Estimated by a model fitted to DFT

beta-Si3N4 [P63/m], Be on Si's site next to interstitial H by ML-predicted HSE06 => association energy for neutral pair from neutral constituents (isolated defects minus complex) 4.87 eV
ZnO (zinc oxide), Ni_i diffusion, q = +1 by surrogate r2SCAN => migration barrier 0.45 eV
Al2O3 (alumina) [R-3c, #167], migration of the W_Al–V_Al pair, corundum, q = 0 by ML-estimated r2SCAN => migration barrier 2.93 eV
4H-silicon carbide, vanadium dopant on a Si site neighboring a Ga dopant on a Si site by ML-HSE06 => association energy for E_F at the CBM (isolated defects minus complex) -0.48 eV
rutile GeO2 [P42/mnm], C on O's site next to In on Ge's site by ML-HSE06 (remark: shallow levels aren't counted) => ε(5+/3+) − E_v 1.14 eV
monoclinic gallium oxide, H interstitial neighboring the Cu interstitial (H_i–Cu_i) by estimated HSE06 => association energy for Cu_i^• + H_i^• -> (Cu_i–H_i)^•• (isolated defects minus complex) -0.15 eV
baddeleyite (zirconia), Cu interstitial neighboring a Mn dopant on a Zr site (Cu_i–Mn_Zr) by estimated HSE06 => association energy for Mn_Zr′′ + Cu_i^× -> (Mn_Zr–Cu_i)′′ (isolated defects minus complex) 1 eV
GaN (gallium nitride), Be interstitial neighboring a Sr dopant on a Ga site (Be_i–Sr_Ga) by ML-HSE06 => association energy for neutral pair from neutral constituents (isolated defects minus complex) 4.1 eV